Surrogate-model predictions (not simulated directly)

[ML-r2SCAN+rVV10] W (110) (Im3̄m) grown on YAg (110) (Pm3̄m) (remark: this method failed a lab check): work of separation = 3.33 J/m²
[ML-r2SCAN with HSE06 band edges] YB₇Sb₈ (space group Cm, No. 8), native antimony interstitial (remark: further charges may be stable): transition level above valence band (0/-1) = 0.36 eV